Machine-learning estimates, not calculations

## P63/mmc Ti3Al(10-10) on Cmc21 MoP2(111)
surrogate r2SCAN+rVV10 results
work of interfacial separation: 3.84 J/m²

## CuAu(110)/Rb2Te(111)
surrogate r2SCAN+rVV10 results
remark: this method failed a lab check: work of separation
work of interfacial separation: 0.58 J/m²

## Li(110)/hexagonal NbN(10-10)
surrogate r2SCAN+rVV10 results
work of interfacial separation: 2.39 J/m²

## PdGe(011)/RbI(100)
surrogate r2SCAN+rVV10 results
remark: this method failed a lab check: work of separation
work of interfacial separation: 0.35 J/m²

## monoclinic MoTe2(001)/Ca3GeO(121)
surrogate r2SCAN+rVV10 results
remark: this method failed a lab check: work of separation
work of interfacial separation: 0.83 J/m²

## Mo3Al2C(100)/TiB2(10-12)
surrogate r2SCAN+rVV10 results
work of interfacial separation: 4.46 J/m²

## K2S(111)/rhombohedral Ga2O3(0001)
surrogate r2SCAN+rVV10 results
work of interfacial separation: 1.5 J/m²

## Fm-3m Pd(110) on Fd-3m La2Hf2O7(110)
surrogate r2SCAN+rVV10 results
remark: this method failed a lab check: work of separation
work of interfacial separation: 1.14 J/m²

## CuAu(101) on ZrO2(100) (polar orthorhombic hafnia structure)
surrogate r2SCAN+rVV10 results
remark: this method failed a lab check: a work of adhesion's change between two substrates
work of separation (WoS): 0.92 J/m²

## YB-terminated aluminium diboride-structured YB2(11−21)–Pt(001) interface
surrogate r2SCAN+rVV10 results
remark: this method has passed no lab check, and failed one on pairs that react
work of separation (WoS): 4.65 J/m²

## ZrRu(111)/RuTe2(111)
surrogate r2SCAN+rVV10 results
remark: this method failed a lab check: work of separation
work of interfacial separation: 3.28 J/m²

## NbSe2(0001)/Ag3Sn(001)
surrogate r2SCAN+rVV10 results
work of interfacial separation: 0.86 J/m²

## Immm V3B4(110) on P4/mmm BaNb4O6(001)
surrogate r2SCAN+rVV10 results
work of interfacial separation: 2.77 J/m²

## Pnma Pd3B(010) on Pm-3m ScRh3(111)
surrogate r2SCAN+rVV10 results
work of interfacial separation: 3.19 J/m²

## B-terminated aluminium diboride-structured YB2(0001)–TiN(001) interface
surrogate r2SCAN+rVV10 results
remark: this method has passed no lab check, and failed one on pairs that react
work of separation (WoS): 3.31 J/m²

## tetragonal MoO2(101)/RbAgO(110)
surrogate r2SCAN+rVV10 results
remark: this method failed a lab check: work of separation
work of interfacial separation: 1.22 J/m²